Estimates, from a fitted model

Each compound, then its ML-estimated refractive index
Mg₀.₇₄Zn₀.₂₆S is 2.06
Mg2CuP2O8 is 1.65
NaBi₄BrO₉ is 2.19
Rb5NiSe2Cl15 is 1.84
CdGe4Te2Se3 is 4.17
LiBe4SbO7 is 1.77
Na₆Se₂BrO₈F is 1.51
FeH4C5N2O5 is 1.68